ML-r2SCAN+rVV10 shifted to the HSE06 gap predicts that Br1 F3 Th1 (#12) has a zero-frequency electronic refractive index of 1.8. ML-r²SCAN gives yttrium orthoniobate (YNbO4) (#13) a maximum phonon gap width Δω_max of 4 cm^-1. ML-r2SCAN+rVV10 gives Rb2TiCl2F4 (P-1) (at 300 K) a wave-like tunneling share of κ_L in percent of 28. ML-r2SCAN+rVV10 predicts that a body-centered cubic Li (111)/body-centered cubic Mo (110) junction has a work function difference (Li minus Mo) of -1.8 eV. ML-r2SCAN shifted to the HSE06 gap predicts that Al5 C3 P1 (#194) has a real part of the refractive index at 589 nm with the electric field perpendicular to c of 2.9. ML-OFR2 predicts that FIrSn (Pnma) has a magnetization M of 0.00 Bohr magnetons per atom. ML-HSE06 gives C13H19NO (Cc) an estimated smallest direct gap of 5.3 eV. ML-r2SCAN with HSE06 band edges gives Si on N's site in AlN (P63mc) (remark: further charges may be stable) a (0/−1) level's depth below the conduction band minimum of 2.6 eV.